Values estimated by a neural network for materials that may not exist

Formula, Space group, Functional, Remark, Result
BiNi2Se2, P63/mmc, ML-r2SCAN+rVV10, -, plasma frequency 3.4 eV
amorphous As14Se68S18, -, ML-r2SCAN, a learned potential made the glass, static dielectric constant 8
Sr2Rh4Sn3Ge, P-4m2, ML-r2SCAN, -, bulk modulus 101 GPa
HfMgZr₃Ti₃Ag₄, P4/nmm, ML-r2SCAN, -, plasma frequency 2.9 eV